Estimates, from a fitted model

Columns: ML-estimated dielectric constant; ML-estimated bandgap [eV]
LiZnPPtO6 = 9 2.9
PbZr0.27Ti0.73O3 = 180 3.8
Ba2La0.0072YbCe0.0108NbO6.04 = 35 3.9
B4Sc2Sr3Te12 = 14 0.9
KCdPO4 = 8 5.0
La2SrBeO5 (P2_1/c) = 29 5.4
GdZrN3 = 44 1.5
Sb2Ba2Se7 = 18 1.5
Sr2Pd(PO4)2 = 6.6 2.6
FeCuS3 = 15 0.68
Mn0.73Cd0.27Te = 11 2.1
Na2Li5AsO6 = 7.9 5.0
Dy3Ta4Nb3Pb5O27 = 59 3.4
La0.72Bi0.5Mn0.5Fe0.28O3.09 (Pnma) = 30 1.6
DyTaF8 = 7.1 6.8
DyRhO3 = 15 1.8
Na3CrClO4 = 6.1 3.0
Tl2.2Ba2Cu0.8O6 = 18 1.5
Sr2ZnGe2Te7 = 13 0.9
Ba2EuAsO6 (I4/m) = 20 3.3
Ca2Ti8Co7H2O26 = 44 2.0
Ga2Se0.4S2.6 = 9 2.9
Cs3SiTe3 = 7.7 2.4
Fe3Co4P4W2O23 = 10 2.4